Output of a DFT surrogate for materials that may not exist

## YIr$_{2}$/ZnO(10$\bar{1}$0) interface
ML-r²SCAN with HSE06 band edges results
remark: this method failed a lab check
electron barrier: -0.2 eV